## InGaBr6O18 (P63), at 300 K
ML-r²SCAN results
lattice thermal conductivity without isotope scattering: 1.06 W/m-K

## RbKGeSe3 (P-1)
ML-r²SCAN+rVV10 results
average lattice thermal conductivity κ_L at 300 K without isotope scattering (Boltzmann transport equation, r2SCAN): 0.49 W/m-K